Q: What does ML-PBEsol give for Na4Ga2O (C2/c)?
A: The ρ(300 K) is 41.7 μΩ cm.

Q: What does ML-r2SCAN give for Hf5Se4 (P312)?
A: The ρ(300 K) is 83 μΩ cm.

Task: estimate the ML-PBEsol result for ScCo2 (P6/mmm).
Answer: ρ(300 K) 22.3 μΩ cm

Q: What does ML-r2SCAN give for Ta3Ge (Pm-3n)?
A: The ρ(300 K) is 136 μΩ cm.

Q: What does ML-r2SCAN give for VPd3 (Pm-3m)?
A: The ρ(300 K) is 26.0 μΩ cm.

Task: estimate the ML-PBEsol result for Fe2SiN3 (Cmc21).
Answer: ρ(300 K) 89 μΩ cm

Q: What does ML-r2SCAN give for FSe2 (Pa-3)?
A: The ρ(300 K) is 71 μΩ cm.

Task: estimate the ML-PBEsol+SOC result for ZrSc5Ge4 (P-6m2).
Answer: ρ(300 K) 83 μΩ cm

Task: estimate the ML-r2SCAN result for YPt4Al4 (P63/mmc).
Answer: ρ(300 K) 12.5 μΩ cm

Q: What does ML-r2SCAN give for Ni3OsAl4 (P4/mmm)?
A: The ρ(300 K) is 9.1 μΩ cm.

Task: estimate the ML-r2SCAN result for Mo2C (P-3m1).
Answer: ρ(300 K) 19.0 μΩ cm

Q: What does ML-r2SCAN give for V2Ni9Ag7Sn2 (P4/mmm)?
A: The ρ(300 K) is 24.6 μΩ cm.

Q: What does ML-r2SCAN give for La6Sc4InGa6Pd2 (Immm)?
A: The ρ(300 K) is 193 μΩ cm.

Q: What does ML-r2SCAN give for CaY3Pd12 (P4/mmm)?
A: The ρ(300 K) is 11.1 μΩ cm.

Q: What does ML-PBEsol give for MnAsGe (P4/nmm)?
A: The ρ(300 K) is 53 μΩ cm.

Q: What does ML-PBEsol+SOC give for BiInSn (P63/mmc)?
A: The ρ(300 K) is 28.2 μΩ cm.